Surrogate-model predictions

## crystalline InGaZnO4, with Ga and Zn ordered in rows, La_Ga-V_Zn complex
ML-predicted HSE06 results
remark: shallow levels aren't counted
0/-2 thermodynamic level (from VBM): 1.4 eV

## quartz-type GeO2, one K atom in an interstitial position adjacent to P substituting for Ge
ML-estimated HSE06 results
remark: shallow levels aren't counted
position of the +2/0 level above the VBM: 3.67 eV

## HfO2 [Pca21], silicon substituting for hafnium paired with silicon on the oxygen site
ML-estimated HSE06 results
remark: shallow levels aren't counted
transition level above valence band (+2/0): 3.25 eV

## 4H-SiC, As_C substitution next to sulfur on the silicon site
ML-HSE06 results
remark: shallow levels aren't counted
E(+3/+2) − E_VBM: 0.98 eV

## zinc-blende SiGe, complex of the Sb-on-Si substitution and a single H interstitial at nearest-neighbour separation, an ordered alloy
estimated HSE06 results
remark: shallow levels aren't counted
+2/0 level relative to the VBM: 0.06 eV

## anatase TiO2 [I41/amd], complex of In in place of one Ti atom and a H_i interstitial
ML-HSE06 results
remark: shallow levels aren't counted
+1/0 ionization level above the VBM: 0.71 eV

## molybdenite (MoS2) [P63/mmc], complex of barium at a molybdenum site and a molybdenum interstitial
ML-HSE06 results
remark: shallow levels aren't counted
transition level above valence band (+1/0): 0.16 eV

## diamond-cubic germanium [No. 227], defect pair of an interstitial vanadium atom and a Bi substitutional
surrogate HSE06 results
remark: shallow levels aren't counted
ε(2+/+) − E$_{v}$: 0.35 eV

## bulk hexagonal BN, Mg_B-K_i complex
surrogate HSE06 results
remark: shallow levels aren't counted
transition level above valence band (+2/+1): 0.07 eV

## hexagonal La2O3 [P-3m1], complex of tungsten in place of one lanthanum atom and interstitial hydrogen
estimated HSE06 results
remark: shallow levels aren't counted
transition level above valence band (0/-1): 4.36 eV

## zinc-blende CdTe [F-43m], F_Te-Fe_Cd complex
surrogate HSE06 results
remark: shallow levels aren't counted
transition level for +1/-1 relative to the VBM: 1.45 eV

## B1 MgO, P in place of one Mg atom beside F replacing an O atom
ML-estimated HSE06 results
remark: shallow levels aren't counted
-1/-2 ionization level above the VBM: 6.33 eV

## baddeleyite (ZrO2), complex of Sn at a site normally held by Zr and Ti at a site normally held by Zr at nearest-neighbour separation
estimated HSE06 results
remark: shallow levels aren't counted
transition level above valence band (+1/0): 0.45 eV

## cubic Y2O3, substitutional Si on the Y sublattice paired with a Na atom at an interstitial site
ML-predicted HSE06 results
remark: shallow levels aren't counted
-1/-2 ionization level above the VBM: 5.29 eV

## zinc-blende InP [F-43m], complex of Ge on the In site and a S_P substitution
estimated HSE06 results
remark: shallow levels aren't counted
(+2/0) level measured from the valence band maximum: 1.19 eV

## bixbyite In2O3 [Ia-3], Zn_In-V_In complex
surrogate HSE06 results
remark: shallow levels aren't counted
ε(+2/+1) referenced to the valence band edge: 0.48 eV

## diamond cubic Si [Fd-3m], single Fe interstitial and Na at an interstitial site side by side
surrogate HSE06 results
remark: shallow levels aren't counted
transition level above valence band (+2/+1): 0.33 eV

## cubic diamond (C), first-neighbour pair formed by N substituting for C and substitutional Te on the C site
ML-HSE06 results
remark: shallow levels aren't counted
transition level above valence band (+2/+1): 1.07 eV

## zinc-blende AlAs, Ba on Al's site next to Nb on Al's site
ML-predicted HSE06 results
remark: shallow levels aren't counted
(+2/+1) level measured from the valence band maximum: 0.25 eV

## wurtzite ZnO [P63mc], Cl-on-O substitution adjacent to the P-on-O substitution
ML-predicted HSE06 results
remark: shallow levels aren't counted
+2/+1 ionization level above the VBM: 0.65 eV

## HfZrO4 [Pc], Sr on Hf's site next to Zn on Hf's site, an ordered alloy
ML-HSE06 results
remark: shallow levels aren't counted
position of the +1/0 level above the VBM: 0.59 eV

## wurtzite GaN, C atom occupying a Ga site paired with interstitial Ni
ML-estimated HSE06 results
remark: shallow levels aren't counted
+1/0 thermodynamic level (from VBM): 3.05 eV

## wurtzite AlN, complex of a Ca_Al substitution and a La_Al substitution
ML-HSE06 results
remark: shallow levels aren't counted
0/-1 charge-state transition energy above the VBM: 1.26 eV

## alpha-SnO [P4/nmm], Ti on Sn's site next to interstitial vanadium (V, which isn't a vacancy)
estimated DFT-HSE06 results
remark: shallow levels aren't counted
charge-state transition level (+3/+2) referenced to the VBM: 0.39 eV

## θ-Al2O3, hafnium substituting for aluminum next to zinc at an aluminum site
surrogate HSE06 results
remark: shallow levels aren't counted
position of the 0/-1 level above the VBM: 6.12 eV

## cubic Sc2O3 [Ia-3], nearest-neighbour pair of K substituting for Sc and a single P atom replacing O
ML-predicted HSE06 results
remark: shallow levels aren't counted
thermodynamic +3/+1 level above the valence band: 2.76 eV

## β-Ga2O3 [C2/m], Mo on the Ga sublattice in the first coordination shell of La occupying one Ga site
ML-HSE06 results
remark: shallow levels aren't counted
position of the +3/+2 level above the VBM: 1.38 eV

## β-Si3N4, substitutional silver on the silicon sublattice paired with a germanium atom occupying a silicon site
ML-predicted HSE06 results
remark: shallow levels aren't counted
ε(-2/-3) above the valence band maximum: 3 eV

## zinc-blende GaAs [F-43m], Lu_Ga-V_Ga pair
surrogate HSE06 results
remark: shallow levels aren't counted
ε(-2/-3) − E_V: 0.73 eV

## cuprite Cu2O, substitutional Si on the Cu site adjacent to a vacancy on the O sublattice
ML-estimated HSE06 results
remark: shallow levels aren't counted
transition level for 0/-1 relative to the VBM: 1.81 eV

## rhombohedral LaAlO3, Fe on Al's site next to Sn on La's site
ML-estimated HSE06 results
remark: shallow levels aren't counted
transition level above valence band (+3/+2): 0.34 eV

## α-quartz SiO2, nearest-neighbor pair of a sodium atom occupying a silicon site and gallium replacing a silicon atom
estimated HSE06 results
remark: shallow levels aren't counted
-3/-4 level relative to the VBM: 5.15 eV